Estimated by a model fitted to DFT

Within ML-hybrid DFT (HSE06), the complex formed by La at the Hf position and In at the Hf position (LaHf–InHf) in m-hafnium oxide (remark: shallow levels aren't counted) is found to have a (2−/0) charge transition level above the VBM of 1.31 eV.